# Machine-learning estimates for known or invented materials

[ML-HSE06 hybrid DFT] tetragonal RbHfO2F (space group P4/mmm): estimated energy band gap = 5.11 eV
[ML-HSE06 hybrid DFT] monoclinic C11H17Cl3O4 (space group P2_1): estimated energy band gap = 5.94 eV
[ML-HSE06 hybrid DFT] orthorhombic Na3NbTe4 (space group Pnma): estimated energy band gap = 1.71 eV
[ML-GW (G0W0@HSE06)] Ca7ZrN6 (space group Ibam): estimated energy band gap = 2.65 eV
[ML-GW (G0W0@r²SCAN)] Pb4PtO6 (space group R-3c): estimated energy band gap = 2.60 eV
[ML-HSE06 hybrid DFT] C9H12N4S2 (space group Fdd2): estimated energy band gap = 3.96 eV
[ML-HSE06 hybrid DFT] monoclinic MnFe2Cl8 (space group C2/m): estimated energy band gap = 2.69 eV
[ML-HSE06 hybrid DFT] monoclinic K23Lu9O24 (space group Cm): estimated energy band gap = 1.27 eV
[ML-DD-RSH-CAM with spin-orbit coupling] rhombohedral Pa4In3AuS4O12 (space group R-3): estimated energy band gap = 1.96 eV
[ML-GW (G0W0@r²SCAN)] hexagonal ordered Ti2Si0.5Ge0.5O6 (space group P-6): estimated energy band gap = 4.37 eV
[ML-HSE06 hybrid DFT] triclinic ReI5O12(SO4)4 (space group P-1): estimated energy band gap = 3.03 eV
[ML-PBE0] rhombohedral Ga4C3 (space group R-3m): estimated energy band gap = 1.98 eV
[ML-HSE06 hybrid DFT] tetragonal Sr8TeS3Cl8 (space group P4mm): estimated energy band gap = 3.58 eV
[ML-HSE06 hybrid DFT] triclinic ordered Na0.5Li0.5Zn2InTe4 (space group P-1): estimated energy band gap = 2.01 eV
[ML-HSE06 hybrid DFT] monoclinic (NH4)2Co(C2O4)2·2H2O (space group P2_1/c): estimated energy band gap = 4.38 eV
[ML-HSE06 hybrid DFT] orthorhombic silver gallium oxide (AgGaO2) (space group Pna2_1): estimated energy band gap = 1.75 eV
[ML-HSE06 hybrid DFT] Tl2NbBr2Cl4 (space group C2/m): estimated energy band gap = 1.51 eV
[ML-GW (G0W0@HSE06)] monoclinic Na2HgGeO4 (space group Pc): estimated energy band gap = 4.02 eV
[ML-HSE06 hybrid DFT] tetragonal Sc2Ti5WN8 (space group P4mm): estimated energy band gap = 0.00 eV
[ML-HSE06 hybrid DFT] rhombohedral Li3Bi5(NbO4)6 (space group R3): estimated energy band gap = 4.16 eV
[ML-HSE06 hybrid DFT] Cs2NaScBr6 (space group P21/c): estimated energy band gap = 4.67 eV
[ML-HSE06 hybrid DFT] orthorhombic BaDyAgSe3 (space group Cmcm) (remark: 4f levels left out): estimated energy band gap = 2.09 eV
[ML-HSE06 hybrid DFT] hexagonal Zr2Sc3Zn10Ga5 (space group P6/mmm): estimated energy band gap = 0.00 eV
[ML-HSE06 hybrid DFT] cubic Ti3SnN (space group Pm-3m): estimated energy band gap = 0.00 eV